{"formula": "Hf1 O8 Pd2 Sn1", "sg": "#36", "xc": "ML-r2SCAN", "electronic permittivity by r2SCAN": 7.58}
{"formula": "In4 Rh1 Y1", "sg": "#63", "xc": "ML-r2SCAN", "plasma frequency [eV]": 4.36}
{"formula": "(01-11)-oriented dicesium chromate surface", "sg": "#164", "xc": "ML-r2SCAN+U+rVV10", "ionization potential [eV]": 5.54}
{"formula": "amorphous Si60Mg28Ti12 oxynitride with 20% N", "xc": "ML-HSE06", "remark": "a learned potential made the glass", "estimated gap with tail states [eV]": 3.51}
{"formula": "β-Al₁.₂₅In₀.₅Ga₀.₂₅O₃/β-AlIn₀.₂₅Ga₀.₇₅O₃ heterojunction on a (010) β-Al₀.₅Ga₁.₅O₃ substrate", "xc": "an ML model of a dielectric-dependent hybrid + SOC", "remark": "this method failed a lab check", "hole barrier from the first layer into the second [eV]": -0.04}
{"formula": "(012)-oriented Ga3 O6 Sc1 surface", "sg": "#2", "xc": "ML-r2SCAN", "surface energy [J/m²]": 1.02}
{"formula": "Mn2 O5 Sr2", "sg": "#55", "xc": "ML-r2SCAN+U", "remark": "without LO-TO splitting", "top optical phonon [cm⁻¹]": 675}
{"formula": "Al1 Ga1 S1 Te2", "sg": "#9", "case": "absolute temperature 300 K", "xc": "ML-r2SCAN+rVV10", "isotopically pure lattice thermal conductivity [W/(m K)]": 4.8}
{"formula": "InGaAs (56.25% In)/Al₀.₉₃₇₅Ga₀.₀₆₂₅As₀.₀₆₂₅Sb₀.₉₃₇₅ heterojunction on a (001) AlAs₀.₂₅Sb₀.₇₅ substrate", "xc": "ML-HSE06 + SOC", "remark": "this method failed a lab check", "electron barrier from the first layer into the second [eV]": 1.21}
{"formula": "S1 Se1 Sn1", "sg": "#156", "case": "C-for-Sn substitution (C_Sn), growth conditions giving the lowest defect formation energy", "xc": "ML-r2SCAN+rVV10 with HSE06 band edges", "remark": "further charges may be stable", "formation energy with Fermi level in mid gap [eV]": 2.54}
{"formula": "Zr2SnGe7Bi2O23", "sg": "P-3m1", "xc": "ML-r2SCANh", "energy of formation [eV per atom]": -2.05}
{"formula": "SnH2PbSe2", "sg": "P-3m1", "xc": "ML-r2SCAN+rVV10", "mean electron mass [electron masses]": 0.218}
{"formula": "(100)-oriented O4 Sb2 V1 surface", "sg": "#135", "xc": "ML-r2SCAN", "surface energy [J/m²]": 0.43}
{"formula": "Al1 Fe1 Mg2 Mo2 O8", "sg": "#51", "xc": "ML-r2SCAN+U", "shear modulus [GPa]": 76}
{"formula": "As4 Be4 Ca1 Cd1", "sg": "#57", "xc": "ML-HSE06", "estimated band gap [eV]": 1.05}
{"formula": "AlAsSb (93.75% Sb)/AlSb heterojunction on a (110) InP substrate", "xc": "ML-HSE06 + SOC", "remark": "this method failed a lab check", "electron barrier from the first layer into the second [eV]": -0.02}
{"formula": "N1 O3 Sn1 Ta1", "sg": "#146", "xc": "ML-r2SCAN", "energy of formation [eV per atom]": -1.96}
{"formula": "Sn2TeSe3", "sg": "R3", "xc": "ML-r2SCAN+rVV10", "energy of formation [eV per atom]": -0.31}
{"formula": "ZnSiSb2", "sg": "I-42d", "case": "Sb on Zn's site", "xc": "ML-r2SCAN with HSE06 band edges", "remark": "further charges may be stable", "transition level above valence band (+1/0) [eV]": 0.80}
{"formula": "(10-11)-oriented Cu1 Ga2 Li2 surface", "sg": "#166", "xc": "ML-r2SCAN", "work function [eV]": 3.05}
{"formula": "amorphous Si74Ba26 oxynitride with 45% N", "xc": "ML-r2SCAN", "remark": "a learned potential made the glass", "static dielectric constant": 9.5}
{"formula": "Ge₀.₄₃Mg₀.₃₄Al₀.₂₃O₁.₅₄₅ glass", "xc": "ML-HSE06", "remark": "a learned potential made the glass", "estimated gap with tail states [eV]": 4.66}
{"formula": "fcc Co(110) on Li₃NbO₄(110)", "xc": "ML-r2SCAN+rVV10", "remark": "this method failed a lab check", "work of separation [J/m²]": 1.20}
{"formula": "Ag₃In/InAlAs₂(001) contact", "xc": "ML-r2SCAN", "interface energy [J/m²]": 0.65}